Surrogate-model predictions

ML-estimated r²SCAN+rVV10 gives P6/mmm AlB2(0001) on I4/mmm Tb2O2Te(103) (remark: this method failed a lab check: work of separation) a work of separation of 1.2 J/m².
ML-estimated r²SCAN+rVV10 predicts that Pbcn W2C(101) on P-4m2 AlInAs2(100) [zincblende (110)] (remark: this method failed a lab check: work of separation) has a work of separation of 2.68 J/m².
ML-estimated r²SCAN+rVV10 predicts that Ni(111) deposited on Mo2N(101) (remark: this method has passed no lab check, and failed one on pairs that react) has a work of separation of 3.68 J/m².
ML-estimated r²SCAN+rVV10 gives PaAs(100) deposited on Zr5Si3(10-10) a work of separation of 2.83 J/m².
ML-estimated r²SCAN+rVV10 predicts that NbAu2(10-10) deposited on NiSi(001) has a work of separation of 3.88 J/m².
ML-estimated r²SCAN+rVV10 gives Ir(111) deposited on N-terminated tungsten carbide-type TaN(0001) (remark: this method has passed no lab check, and failed one on pairs that react) a work of separation of 2.52 J/m².
ML-estimated r²SCAN+rVV10 gives Fm-3m Ag(111) on P2/c ZnWO4(110) (remark: this method failed a lab check: work of separation) a work of separation of 0.77 J/m².
ML-estimated r²SCAN+rVV10 predicts that Cu(100) deposited on Ni2Si(001) has a work of separation of 3.58 J/m².
ML-estimated r²SCAN+rVV10 gives tetragonal BaTiO3(100) deposited on MnF2(100) a work of separation of 0.85 J/m².
ML-estimated r²SCAN+rVV10 gives F-43m AlP(110) on R-3m Sb2Te3(0001) a work of separation of 0.27 J/m².
ML-estimated r²SCAN+rVV10 predicts that Pm-3n V3Sb(110) on Fd-3m SrPd2(110) has a work of separation of 3.64 J/m².
ML-estimated r²SCAN+rVV10 gives TiGa3(112) deposited on CeO2(110) (remark: this method failed a lab check: work of separation) a work of separation of 1.63 J/m².
ML-estimated r²SCAN+rVV10 gives Ir(110) deposited on CsHgF3(100) (remark: this method failed a lab check: work of separation) a work of separation of 2.41 J/m².
ML-estimated r²SCAN+rVV10 predicts that HoTe(100) deposited on BaS(100) (remark: this method failed a lab check: work of separation) has a work of separation of 0.82 J/m².
ML-estimated r²SCAN+rVV10 gives Nb5Ge3(101) deposited on Pt2Ge(11-21) a work of separation of 3.84 J/m².
ML-estimated r²SCAN+rVV10 gives TiSe(10-10) deposited on ScAl3(110) a work of separation of 1.29 J/m².
ML-estimated r²SCAN+rVV10 gives P4/mmm TiAlN2(001) [rock salt (100)] on P42/mnm Ti2N(110) a work of separation of 3.65 J/m².
ML-estimated r²SCAN+rVV10 predicts that NbP(103) deposited on CoSi2(111) has a work of separation of 2.26 J/m².
ML-estimated r²SCAN+rVV10 gives PaAs2(001) deposited on LaRh(010) a work of separation of 1.62 J/m².
ML-estimated r²SCAN+rVV10 gives Fm-3m Pd(111) on P-421c Pd4Se(001) a work of separation of 3.15 J/m².
ML-estimated r²SCAN+rVV10 gives Pa-3 CoS2(100) on I4/mmm TiAl3(001) a work of separation of 2.73 J/m².
ML-estimated r²SCAN+rVV10 predicts that Cmc21 Gd3GaO6(110) on Fm-3m LiBr(100) has a work of separation of 0.53 J/m².
ML-estimated r²SCAN+rVV10 predicts that FePt(001) deposited on Pd(110) has a work of separation of 4.8 J/m².
ML-estimated r²SCAN+rVV10 gives I-42d CaGeN2(110) on R-3m Ba2NF(01-12) a work of separation of 0.81 J/m².
ML-estimated r²SCAN+rVV10 gives hexagonal CdSe(10-10) deposited on Ge4As2Te7(0001) a work of separation of 0.37 J/m².
ML-estimated r²SCAN+rVV10 gives TiB(001) deposited on CdZnTe2(112) [zincblende (110)] (remark: this method failed a lab check: work of separation) a work of separation of 2.03 J/m².
ML-estimated r²SCAN+rVV10 gives SrSnO3(010) deposited on NdOCl(001) a work of separation of 0.73 J/m².
ML-estimated r²SCAN+rVV10 predicts that Co2Al9(101) deposited on ThNi2(0001) has a work of separation of 4.27 J/m².
ML-estimated r²SCAN+rVV10 gives Mo3B2(110) deposited on CaAg(111) a work of separation of 2.74 J/m².
ML-estimated r²SCAN+rVV10 predicts that cubic Pr2O3(110) deposited on cubic CdS(110) has a work of separation of 1.19 J/m².
ML-estimated r²SCAN+rVV10 predicts that CuZn(110) deposited on LiAlO2(100) (remark: this method failed a lab check: a work of adhesion's change between two substrates) has a work of separation of 0.52 J/m².
ML-estimated r²SCAN+rVV10 predicts that F-43m InSb(100) on C2/c SnNb2O6(001) has a work of separation of 0.45 J/m².